These calculated values have been blurred a little, so none is exact

{"formula": "CdTe (cadmium telluride)", "case": "platinum diffusing interstitially, net charge 0", "xc": "approximate hybrid DFT (HSE06)", "Em (3D) [eV]": 0.16}